Properties predicted by machine learning for possibly hypothetical materials (not calculations):

We ran ML-HSE06 + SOC on the AlN/In$_{0.1875}$Al$_{0.625}$Ga$_{0.1875}$N heterojunction, (10$\bar{1}$0) orientation, at the in-plane lattice constant of AlN (remark: this method failed a lab check) and found that its CBO (In$_{0.1875}$Al$_{0.625}$Ga$_{0.1875}$N − AlN) is -1.23 eV.
We ran ML-HSE06 + SOC on the In$_{0.625}$Al$_{0.1875}$Ga$_{0.1875}$As/In$_{0.25}$Ga$_{0.75}$As$_{0.75}$Sb$_{0.25}$ heterojunction, (110) orientation, at the in-plane lattice constant of InP (remark: this method failed a lab check) and found that its CBO (In$_{0.25}$Ga$_{0.75}$As$_{0.75}$Sb$_{0.25}$ − In$_{0.625}$Al$_{0.1875}$Ga$_{0.1875}$As) is -0.01 eV.
We ran ML-HSE06 + SOC on the Ga$_{0.3125}$Al$_{0.6875}$Sb/AlSb heterojunction, (001) orientation, at the in-plane lattice constant of InP (remark: this method failed a lab check) and found that its CBO (AlSb − Al$_{0.6875}$Ga$_{0.3125}$Sb) is -0.07 eV.
We ran ML-HSE06 + SOC on Ge/In0.3125Al0.6875As on InP(001) (remark: this method failed a lab check) and found that its CBO (In$_{0.3125}$Al$_{0.6875}$As − Ge) is 0.59 eV.
We ran ML-HSE06 + SOC on the Zn$_{0.6875}$Cd$_{0.3125}$S$_{0.8125}$Te$_{0.1875}$/Ga$_{0.6875}$Al$_{0.3125}$As heterojunction, (001) orientation, at the in-plane lattice constant of GaAs (remark: this method failed a lab check) and found that its CBO (Al$_{0.3125}$Ga$_{0.6875}$As − Zn$_{0.6875}$Cd$_{0.3125}$S$_{0.8125}$Te$_{0.1875}$) is 0.40 eV.
When the Ga$_{0.6875}$In$_{0.3125}$N/Ga$_{0.9375}$Al$_{0.0625}$N heterojunction, (0001) orientation, at the in-plane lattice constant of GaN is calculated with ML-HSE06 + SOC (remark: this method failed a lab check), the CBO (Al$_{0.0625}$Ga$_{0.9375}$N − In$_{0.3125}$Ga$_{0.6875}$N) is 0.91 eV.
We ran ML-HSE06 + SOC on the Al$_{0.375}$In$_{0.625}$P/GaSb$_{0.4375}$As$_{0.5625}$ heterojunction, (001) orientation, at the in-plane lattice constant of InP (remark: this method failed a lab check) and found that its CBO (GaAs$_{0.5625}$Sb$_{0.4375}$ − In$_{0.625}$Al$_{0.375}$P) is -0.36 eV.
When the Ga$_{0.0625}$Al$_{0.9375}$As/Al$_{0.125}$Ga$_{0.875}$As$_{0.5625}$Sb$_{0.4375}$ heterojunction, (001) orientation, at the in-plane lattice constant of InP is calculated with ML-HSE06 + SOC (remark: this method failed a lab check), the CBO (Al$_{0.125}$Ga$_{0.875}$As$_{0.5625}$Sb$_{0.4375}$ − Al$_{0.9375}$Ga$_{0.0625}$As) is -0.06 eV.